These notes report only estimates from a machine-learned model of what the named methods would give, not calculations or measurements. Some random noise has been added.

The table lists the surrogate r2SCAN+rVV10 film-substrate work of separation (including relaxation, with the impurity remaining on the surface where it is more stable) for an interface holding 11.3 atoms/nm² of B between CuAu(101) and ZnF2(110) (rutile structure) (remark: this method failed a lab check: a work of adhesion's change between two substrates) as 0.6 J/m2.
For a film of Ga(010) on molybdenum disilicide-type WSi2(101) with 12.3 atoms/nm² of F at the interface (remark: this method has passed no lab check, and failed one on pairs that react), we find the surrogate r2SCAN+rVV10 relaxed work of separation (cost per unit area of detaching the film, with the impurity on the more favourable face) to be 0.38 J/m2.
The predicted interface segregation energy for interstitial Ti at the interface of Si(111) with an overlayer of Pd (remark: an idealized interface), using surrogate r2SCAN, is about -1.5 eV.
Next is the interface between Re(0001) and rock salt-type TiC(110) containing H at a dose of 1.1e15 cm^-2 (remark: this method has passed no lab check, and failed one on pairs that react), where surrogate r2SCAN+rVV10 puts the relaxed adhesion energy (work per area to split the interface, minimized over which surface keeps the impurity) at 3.5 J/m².
The short answer is that the surrogate r2SCAN dopant segregation energy for the Rh (fcc)/Si(111) interface with P on the Si sublattice (remark: an idealized interface) is about -1.0 eV.
Turning to the Ni-on-Zn substitution adjacent to one F atom in an interstitial position in zinc-blende ZnSe, the surrogate HSE06 binding energy (energy released when two neutral defects form a neutral pair) amounts to 2.5 eV.
We report the surrogate HSE06 neutral-pair binding energy for the 1NN complex of Bi substituting for Zr with substitutional C on the Zr site in Hf0.5Zr0.5O2 in hafnia's polar orthorhombic form, with Hf and Zr in alternate (001) planes as about 1.2 eV.
Q: What is the surrogate HSE06 pair binding energy (neutral charge states, negative if unbound) for a complex of Pt at an interstitial site and Si at a site normally held by As at nearest-neighbour separation in zinc-blende BAs? A: 2.3 eV.
For the segregation energy (minimum dopant energy over interface sites minus its energy within the semiconductor) of the Re/Si(001) interface with an extra Zr atom between lattice sites (remark: an idealized interface), surrogate r2SCAN yields about -3.48 eV.
This section concerns substitutional Sn on the Hf site as a nearest neighbour of one Ta atom in an interstitial position in HfSiO4 (I41/amd), whose binding energy (energy released when two neutral defects form a neutral pair) in surrogate HSE06 is 2.5 eV.
Our surrogate r2SCAN estimate of the best-site segregation energy (interface minus semiconductor interior) for substitutional N on the Si site at the interface of Si(001) with an overlayer of TiPt3 (relaxed from COD 1539263) (remark: an idealized interface) is -2.1 eV.
Modelling H on the N sublattice as a nearest neighbour of an interstitial Nb atom in AlN (P63mc) with surrogate HSE06, one finds that the binding energy (neutral pair relative to its separate neutral parts, positive if bound) is 3.4 eV.
What does surrogate HSE06 give for the pair stabilization energy (energy saved by combining two neutral defects into a neutral complex) of the 1NN complex of one Ru atom adsorbed on the sheet with Sn on the Te sublattice in monolayer MoTe2? 1.5 eV.
With the surrogate HSE06 functional, the pairwise binding energy for the Cu_i defect and Fe occupying one In site on neighbouring sites in zinc-blende InP (remark: all defects neutral) works out to 0.86 eV.
Entry for a single Ti interstitial and an extra Ti atom between lattice sites in adjacent positions in the Ge (Fd-3m) lattice: surrogate HSE06 pair dissociation energy (energy needed to split the neutral pair into isolated neutral defects) = 1.36 eV.
